| formula | space group | system | theory | remark | result |
|---|---|---|---|---|---|
| InBr2H | C2/m, No. 12 | - | ML-r²SCAN+rVV10 | - | estimated band gap 2.9 eV |
| CoV3Pb4(012) surface | P21/m, No. 11 | - | ML-r2SCAN | - | γ_surf 0.5 J/m2 |
| KAgUSe3(010) surface | Cmcm, No. 63 | - | ML-r²SCAN+rVV10 | - | ionization potential (IP) 2.7 eV |
| CuPd(110) on Ta2O5(111) (B-type pentoxide structure) | - | - | ML-r²SCAN+rVV10 with HSE06 band edges | - | Schottky barrier to the conduction band 1.4 eV |
| Cs7(CN)Br6 | Cm, No. 8 | - | ML-HSE06 | - | high-frequency dielectric constant 2.5 |
| Ni2ZrGe | P21/c, No. 14 | - | ML-r2SCAN | - | E_f -0.6 eV/atom |
| NbCr2 in contact with aluminum arsenide (001) | - | - | ML-r2SCAN | - | specific interface energy γ_i 1.0 J/m2 |
| Bi6Zn2Ru8O27 | C2 | neutral O vacancy, O-rich | ML-r2SCAN | - | energy of formation 2.6 eV |
| copper(110)/ML α-In2Se3 (tetrahedral indium down) | - | - | ML-r²SCAN+rVV10 with HSE06 band edges | this method failed a lab check | Schottky barrier to the conduction band 0.2 eV |
| dicalcium nitride/ML α-In2Se3 (octahedral indium down) | - | - | ML-r²SCAN+rVV10 with HSE06 band edges | this method failed a lab check | Schottky barrier to the conduction band -0.2 eV |
| amorphous Si65La32Sm3 oxynitride with 40% N | - | - | ML-r2SCAN | a learned potential made the glass | estimated band gap E_g including band-tail states 3.2 eV |
| Fm-3m Pt(111) on P63/mmc NiSb(0001), fit 4 | - | - | ML-r²SCAN+rVV10 | this method failed a lab check | ideal work of separation 3.8 J/m2 |